{"compound": "orthorhombic ThAuAl2", "space_group": "Cmcm", "method": "ML-r2SCAN meta-GGA", "unscreened plasma frequency [eV]": 3.14}